Estimated by a model fitted to DFT

When a Li_In substitution beside a Be_In substitution in zinc-blende InP is calculated with ML-estimated HSE06 (remark: shallow levels aren't counted), the transition level above valence band (0/-1) is 0.25 eV.